Near room temperature, the ML-estimated elastic stiffness constant C11 of LiKSeO4 is 46.9 GPa.
La1.95Sr0.05CuO4's room-temperature ML-estimated elastic stiffness c_11 is 219 GPa.